P63/mmc Re(10-10) on Pm-3m BaSnO3(110) by ML-r²SCAN+rVV10 (remark: this method failed a lab check) -> interfacial work of separation 2.5 J/m2
BAs (110) [F-43m] on top of Hf5Se4 (100) [I4/m] by ML-r²SCAN+rVV10 (remark: this method failed a lab check) -> interfacial work of separation 1.0 J/m2
I-42d MgGeP2(110) on Pnnm InS(100) by ML-r²SCAN+rVV10 (remark: this method failed a lab check) -> interfacial work of separation 0.7 J/m2
P4/mmm NbIr(101) on 4H SiC(11-20) by ML-r²SCAN+rVV10 (remark: this method failed a lab check) -> interfacial work of separation 4.0 J/m2
P63mc GaN(10-10) on Fm-3m TiC(100) by ML-r²SCAN+rVV10 (remark: this method failed a lab check) -> interfacial work of separation 1.8 J/m2
Nb3B2 (110) [P4/mbm] on top of MoTe2 (0001) [P6_3/mmc] by ML-r²SCAN+rVV10 (remark: this method failed a lab check) -> interfacial work of separation 1.6 J/m2
TaSe3 (001) [P2_1/m] on top of Ti (10-10) [P6_3/mmc] by ML-r²SCAN+rVV10 (remark: this method failed a lab check) -> interfacial work of separation 3.2 J/m2
CaB2O4 (101) [Pbcn] on top of InAs (100) [F-43m] by ML-r²SCAN+rVV10 (remark: this method failed a lab check) -> interfacial work of separation 0.5 J/m2
Ga2O3 (0001) [R-3c] on top of CuAl (11-2) [C2/m] by ML-r²SCAN+rVV10 (remark: this method failed a lab check) -> interfacial work of separation 2.2 J/m2
NbPd3 (112) [I4/mmm] on top of Cu2CdGeS4 (010) [Pmn2_1] by ML-r²SCAN+rVV10 (remark: this method failed a lab check) -> interfacial work of separation 1.8 J/m2
Pm-3m LaB6(111) on I4/mmm WSi2(001) by ML-r²SCAN+rVV10 (remark: this method failed a lab check) -> interfacial work of separation 2.1 J/m2
Pnma Sb2Se3(100) on Fm-3m Mg2Sn(111) by ML-r²SCAN+rVV10 (remark: this method failed a lab check) -> interfacial work of separation 0.5 J/m2
BaTiO3 (010) [Amm2] on top of Cu2ZnGeSe4 (001) [I-42m] by ML-r²SCAN+rVV10 (remark: this method failed a lab check) -> interfacial work of separation 0.6 J/m2
V3B4 (001) [Immm] on top of BiVO4 (010) [C2/c] by ML-r²SCAN+rVV10 (remark: this method failed a lab check) -> interfacial work of separation 2.9 J/m2
Zn2SnO4 (100) [Imma] [spinel (110)] on top of Si2N2O (110) [Cmc2_1] by ML-r²SCAN+rVV10 (remark: this method failed a lab check) -> interfacial work of separation 2.3 J/m2
Fm-3m RbH(110) on Pm-3n V3Sb(110), fit 3 by ML-r²SCAN+rVV10 (remark: this method failed a lab check) -> interfacial work of separation 1.9 J/m2
BAs (110) [F-43m] on top of Ag2BaSnS4 (001) [I222] by ML-r²SCAN+rVV10 (remark: this method failed a lab check) -> interfacial work of separation 0.7 J/m2
Na (110) [Im-3m] on top of PdHg (101) [P4/mmm] by ML-r²SCAN+rVV10 (remark: this method failed a lab check) -> interfacial work of separation 1.3 J/m2
I4/mcm Ir3Si(001) on Pm-3m LuMg(100) by ML-r²SCAN+rVV10 (remark: this method failed a lab check) -> interfacial work of separation 5.2 J/m2
BaTe (100) [Fm-3m] on top of GdAlO3 (100) [Pnma], fit 2 by ML-r²SCAN+rVV10 (remark: this method failed a lab check) -> interfacial work of separation 0.7 J/m2
Pnma Ru4Si3(001) on R-3 ZnTiO3(0001) by ML-r²SCAN+rVV10 (remark: this method failed a lab check) -> interfacial work of separation 1.4 J/m2
BaMg2As2 (0001) [P-3m1] on top of ZrO2 (001) [P4_2/nmc], fit 3 by ML-r²SCAN+rVV10 (remark: this method failed a lab check) -> interfacial work of separation 0.9 J/m2
PtGeSe (010) [Pca2_1] on top of SrO2 (001) [I4/mmm] by ML-r²SCAN+rVV10 (remark: this method failed a lab check) -> interfacial work of separation 0.4 J/m2
CuAl2 (110) [I4/mcm] on top of AlGaAs2 (100) [P-4m2] [zincblende (110)] by ML-r²SCAN+rVV10 (remark: this method failed a lab check) -> interfacial work of separation 1.3 J/m2
ZrN (100) [Fm-3m] on top of TaAs2 (20-1) [C2/m] by ML-r²SCAN+rVV10 (remark: this method failed a lab check) -> interfacial work of separation 2.0 J/m2
LaBr3 (10-10) [P6_3/m] on top of Si (110) [Fd-3m], fit 4 by ML-r²SCAN+rVV10 (remark: this method failed a lab check) -> interfacial work of separation 0.4 J/m2
Ni3Se2 (10-11) [R32] on top of Gd2BiO2 (103) [I4/mmm] by ML-r²SCAN+rVV10 (remark: this method failed a lab check) -> interfacial work of separation 1.0 J/m2
BaMgF4 (010) [Cmc2_1] on top of Bi2Sn2O7 (110) [Fd-3m] by ML-r²SCAN+rVV10 (remark: this method failed a lab check) -> interfacial work of separation 0.5 J/m2
P63/mmc Er(10-10) on P63/mmc MoSe2(0001) by ML-r²SCAN+rVV10 (remark: this method failed a lab check) -> interfacial work of separation 1.4 J/m2
Cu2SnTe3 (010) [Imm2] on top of NbP (001) [I4_1md] by ML-r²SCAN+rVV10 (remark: this method failed a lab check) -> interfacial work of separation 2.5 J/m2
BaZrO3 (100) [Pm-3m] on top of ZrGeTe4 (010) [Cmc2_1] by ML-r²SCAN+rVV10 (remark: this method failed a lab check) -> interfacial work of separation 0.3 J/m2
SrHg (100) [Pm-3m] on top of LuS (100) [Fm-3m] by ML-r²SCAN+rVV10 (remark: this method failed a lab check) -> interfacial work of separation 1.2 J/m2